Machine-learning estimates, not calculations

Calculations on I-42m Cu2CdSiTe4(001) on Pbcn Rh2S3(100) with estimated r²SCAN+rVV10 yield a work of separation of 0.94 J/m². Calculations on a film of CoSn(202̄1) on CrB₄(001) with estimated r²SCAN+rVV10 yield a work of separation of 3.2 J/m². With estimated r²SCAN+rVV10, we obtain for a film of Pt₂Si(101) on Nb₂C(100) a work of separation of 3.6 J/m². With estimated r²SCAN+rVV10, we obtain for a film of Fe(110) on Cu₆Sn₅(100) a work of separation of 2.79 J/m². Calculations on a film of YbIn(100) on Cu₁₅Si₄(110) with estimated r²SCAN+rVV10 yield a work of separation of 2.69 J/m². Calculations on a film of V₂MoO₈(010) on Ca₃WO₆(010) with estimated r²SCAN+rVV10 yield a work of separation of 1.76 J/m². With estimated r²SCAN+rVV10, we obtain for the Y(0001)–W5Si3-structured W₅Si₃(101) interface (remark: this method has passed no lab check, and failed one on pairs that react) a work of separation of 3.55 J/m². Calculations on P-3m1 HfS2(0001) on P42/mnm MgF2(110) with estimated r²SCAN+rVV10 yield a work of separation of 0.24 J/m². With estimated r²SCAN+rVV10, we obtain for a film of Ir₂Si(010) on CaMoO₄(001) (remark: this method failed a lab check: work of separation) a work of separation of 0.92 J/m². With estimated r²SCAN+rVV10, we obtain for a film of Te₃SeO₈(001) on MgV₂O₆(001) a work of separation of 0.58 J/m². With estimated r²SCAN+rVV10, we obtain for Fm-3m Co2MnAl(100) on Fm-3m Li2O(111) (remark: this method failed a lab check: work of separation) a work of separation of 0.96 J/m². Calculations on a film of ScNi₂(110) on Os(0001) with estimated r²SCAN+rVV10 yield a work of separation of 4.91 J/m². With estimated r²SCAN+rVV10, we obtain for a film of Zr₅Si₃(101̄1) on CuAl₂(101) a work of separation of 3.56 J/m². With estimated r²SCAN+rVV10, we obtain for a film of Zn₂PN₃(100) on PtF₄(010) a work of separation of 1.31 J/m². Calculations on a film of Ni₃Si(100) on TiRe(110) with estimated r²SCAN+rVV10 yield a work of separation of 5.9 J/m². Calculations on a film of NbGe₂(101̄0) on PaN(100) with estimated r²SCAN+rVV10 yield a work of separation of 2.45 J/m². With estimated r²SCAN+rVV10, we obtain for Fm-3m Pd(110) on I4/mmm K2MgH4(001) (remark: this method failed a lab check: work of separation) a work of separation of 1.68 J/m². With estimated r²SCAN+rVV10, we obtain for a film of c-BN(100) on MgS(100) a work of separation of 2.12 J/m². Calculations on a film of TcP₃(100) on Cu₂S(102) with estimated r²SCAN+rVV10 yield a work of separation of 1.03 J/m². With estimated r²SCAN+rVV10, we obtain for a film of YCu₅(101̄0) on HfO₂(010) [Pbca] (remark: this method failed a lab check: work of separation) a work of separation of 1.93 J/m². Calculations on Im-3m Li(110) on I4/m Zr5Te4(110) with estimated r²SCAN+rVV10 yield a work of separation of 1.05 J/m². Calculations on Pnnm PtGe2(010) on Pnma LaAsTe(001) with estimated r²SCAN+rVV10 (remark: this method failed a lab check: work of separation) yield a work of separation of 1.11 J/m². With estimated r²SCAN+rVV10, we obtain for a film of RbBr(100) on AgInO₂(011̄2) a work of separation of 0.5 J/m².